ML-HSE06 gives N incorporated on the O sublattice (N_O) in CaNb2O4 (space group Pbcm, No. 57) (remark: further charges may be stable) a trap level Et − Ev (0/-) of 0.05 eV.
ML-PBEsol predicts that La2Pd2Ga (space group Immm, No. 71) has an estimated band gap of 0.00 eV.
ML-r2SCAN+U gives MgW2Si4O12 (space group Pm-3m, No. 221) (remark: without LO-TO splitting) a top zone-centre optical mode of 1135 cm-1.
ML-r2SCAN+rVV10 predicts that hexagonal La(0001) deposited on CsICl2(11-20) (remark: this method failed a lab check) has a work of separation of 2.50 J/m2.